Estimates from a network trained on simulations for materials that may not exist (not first-principles results).

Calculations on the Ge/Ge1−xSnx (x = 0.03125) heterojunction, coherently strained to (001)-oriented Si0.75Ge0.25 with ML-HSE06 with spin–orbit coupling (remark: this method failed a lab check) yield a conduction-band edge of Ge0.96875Sn0.03125 above that of Ge of -0.04 eV.
Calculations on the Ge/Si1−xGex (x = 0.46875) heterojunction, coherently strained to (001)-oriented GaP with ML-HSE06 with spin–orbit coupling (remark: this method failed a lab check) yield a conduction-band edge of Si0.53125Ge0.46875 above that of Ge of -0.19 eV.
Calculations on the In0.3125Ga0.6875As0.375P0.625/In0.0625Al0.75Ga0.1875As heterojunction, coherently strained to (110)-oriented In0.277Al0.723As with ML-HSE06 with spin–orbit coupling (remark: this method failed a lab check) yield a conduction-band edge of In0.0625Al0.75Ga0.1875As above that of In0.3125Ga0.6875As0.375P0.625 of 0.49 eV.
Calculations on GaAs0.4375P0.0625Sb0.5/Zn0.625Mg0.375Se on In0.0625Ga0.9375As(001) with ML-HSE06 with spin–orbit coupling (remark: this method failed a lab check) yield a conduction-band edge of Zn0.625Mg0.375Se above that of GaAs0.4375P0.0625Sb0.5 of -0.04 eV.